## Ba3Y2MgAl4 in R-3
ML-r2SCAN results
spectral extent of optical hyperbolicity: 0.000 eV

## ScIn3Ni2Au2 in Pmmm
ML-r2SCAN results
spectral extent of optical hyperbolicity: 0.000 eV

## intermetallic YbNiPb in P63/mmc, #194
ML-r2SCAN results
spectral extent of optical hyperbolicity: 0.000 eV

## intermetallic Hf3Sc2Ti4 in C2/m, #12
ML-r2SCAN results
spectral extent of optical hyperbolicity: 0.000 eV

## BaNiRuSb2 (barium nickel ruthenium antimonide) in I-4m2, #119
ML-r2SCAN results
spectral extent of optical hyperbolicity: 0.000 eV

## intermetallic W2PdRh in P4mm, #99
ML-r2SCAN results
spectral extent of optical hyperbolicity: 0.000 eV

## intermetallic Ba2Sr2Mg3 in P42/mmc, #131
ML-r2SCAN results
spectral extent of optical hyperbolicity: 0.000 eV

## intermetallic La9In3Cu4Pt2 in Immm, #71
ML-r2SCAN results
spectral extent of optical hyperbolicity: 0.000 eV

## intermetallic ScTiNi in Pnma, #62
ML-r2SCAN results
spectral extent of optical hyperbolicity: 0.000 eV

## La16Sc3Al3Ge4C7 in P4/n
ML-r2SCAN results
spectral extent of optical hyperbolicity: 0.000 eV

## Y8CSi3Re4 in R-3m, #166
ML-r2SCAN results
spectral extent of optical hyperbolicity: 0.000 eV

## Ca3MnAl3Si2 in P-62m
ML-r2SCAN results
spectral extent of optical hyperbolicity: 0.000 eV

## La2Ni4AuGe3 in P-4m2
ML-r2SCAN results
spectral extent of optical hyperbolicity: 0.000 eV

## Pt3Mn2Ir4 in C2/m
ML-r2SCAN results
spectral extent of optical hyperbolicity: 0.000 eV

## CaLa2Zn4Si4 (calcium lanthanum zinc silicide) in Immm, #71
ML-r2SCAN results
spectral extent of optical hyperbolicity: 0.000 eV

## intermetallic CaCu2Zn in Cmcm, #63
ML-r2SCAN results
spectral extent of optical hyperbolicity: 0.000 eV